Properties predicted by machine learning for real and hypothetical materials (not simulated directly).

We ran ML-r²SCAN+rVV10 on melt-quenched amorphous Si-C-B (21 at.% C and 4 at.% B, balance Si, ρ = 2.183 g/cm³) (remark: a learned potential made the glass) and found that its formation energy is 0.35 eV/atom. We ran ML-r²SCAN+rVV10 on Ga(010) on Hf-ended SrHfO3(010) (orthorhombic perovskite structure) (remark: this method failed a lab check) and found that its work of separation is 0.95 J/m². We ran ML-r²SCAN+rVV10 with HSE06 band edges on Fd$\bar{3}$m Ge(100) with a P$\bar{3}$m1 La$_2$O$_2$S(01$\bar{1}$1) overlayer and found that its valence offset (film less substrate) is -2.79 eV. We ran ML-r²SCAN+rVV10 with HSE06 band edges on In(101) on Si3N4(0001) (α-silicon nitride structure) and found that its electron barrier is 3.89 eV. We ran ML-HSE06 + spin-orbit coupling on Si/Sn0.5Ge0.5 on Si0.78125Ge0.21875(001) (remark: this method failed a lab check) and found that its electron barrier from the first layer into the second is 0.27 eV. When the zirconium–vanadium anti-site defect pair in orthorhombic ZrVGe$_2$ (zirconium vanadium germanide) (Cmmm) (charge: 0) is calculated with ML-DFT (r2SCAN), the energy to exchange two nearby atoms is 0.80 eV. We ran ML-DFT (r2SCAN) on the a-SiO$_2$/a-HfO$_2$ heterostructure with a ternary oxide interlayer of 50 cation% Ga and 50 cation% U (remark: a learned potential made the glass; this method failed a lab check; the HfO2 is largely crystalline) and found that its threshold shift is -0.028 V. We ran ML-DFT (r2SCAN) on Gd3Mn10Ge5Ru14 (C222) and found that its shear modulus is 83 GPa.